Surrogate-model predictions

Calculations on tetragonal V₈N (100)/rhombohedral KYS₂ (101̄4) with ML-r²SCAN+rVV10 (remark: this method failed a lab check: work of separation) yield a work of separation of 1.7 J/m2.

With ML-r²SCAN+rVV10, we obtain for trigonal Zr₅Te₆ (112̄0)/trigonal ZrTe₂ (0001) a work of separation of 0.7 J/m2.

Calculations on Fd-3m SrPd2(100) on P63/mmc Hf(0001) with ML-r²SCAN+rVV10 yield a work of separation of 3.4 J/m2.

With ML-r²SCAN+rVV10, we obtain for tetragonal YSi₂ (001)/hexagonal Zr (101̄1) a work of separation of 3.6 J/m2.

With ML-r²SCAN+rVV10, we obtain for hexagonal Ru (101̄0)/rhombohedral ScCl₃ (0001) (remark: this method failed a lab check: work of separation) a work of separation of 0.5 J/m2.

Calculations on P63/mmc LiO(10-12) on I4/mmm Ba2PbO4(001) with ML-r²SCAN+rVV10 yield a work of separation of 1.1 J/m2.

With ML-r²SCAN+rVV10, we obtain for hexagonal Pd₂Si (112̄1)/palmierite-type Sr₃V₂O₈ (0001) (remark: this method failed a lab check: work of separation) a work of separation of 0.8 J/m2.

Calculations on hexagonal Mg (101̄0)/tetragonal HfH₂ (112) with ML-r²SCAN+rVV10 yield a work of separation of 1.7 J/m2.

Calculations on Cmcm ScGe(111) on P63/mmc Nd(0001) with ML-r²SCAN+rVV10 yield a work of separation of 2 J/m2.

Calculations on Al(111) on WO3(−101) (monoclinic tungsten trioxide structure) with ML-r²SCAN+rVV10 (remark: this method failed a lab check: a work of adhesion's change between two substrates) yield a work of separation of 1.2 J/m2.

Calculations on tetragonal Pd₄S (001)/orthorhombic Sb₂S₃ (100) with ML-r²SCAN+rVV10 (remark: this method failed a lab check: work of separation) yield a work of separation of 1.7 J/m2.

Calculations on cubic Cu₃Au (110)/orthorhombic Cu₂SnTe₃ (010) with ML-r²SCAN+rVV10 yield a work of separation of 1.3 J/m2.